Properties predicted by machine learning (not first-principles results):

ML-r2SCAN+U and HSE06 gives LaVSi2O7 (space group C2, #5) a maximum thickness-mode electromechanical coupling coefficient k_t² of 2.4 %.
ML-r2SCAN+rVV10 predicts that the (210) face of ordered Al0.25Ga0.75Sb (space group P-43m, #215) has an occupied surface-state energy relative to the VBM of 0.28 eV.